# Machine-learning estimates for known or invented materials (not simulated directly)

Calculations on CsMnPrSe3 (Cmcm, No. 63) with ML-r2SCAN+rVV10 and HSE06 yield a refractive index of 2.22.

With ML-r2SCAN+rVV10, we obtain for Bi2La4STa (Imma, No. 74) a R at λ = 550 nm of 38.9 %.